Estimates, from a fitted model

# ML-estimated enthalpy of formation [eV/atom]; ML-estimated Debye temperature [K]; ML-estimated hardness [GPa]; ML-estimated melting point [K]
Mn2W: 0.00, 400, 11, 2015
O3Rb2Zr: -2.76, 277, 2.9, 1480
TlCl3: -0.82, 123, 0.46, 437
NaTbF4: -3.99, 375, 2.0, 1229
BiCo: 0.10, 244, 3.9, 1178
La4.6Ce0.4Pb3: -0.71, 158, 2.0, 1624
Re0.46W0.54O3: -1.87, 359, 8, 1561
orthorhombic Ag3GaO3 (No. 19): -0.87, 194, 2.5, 1033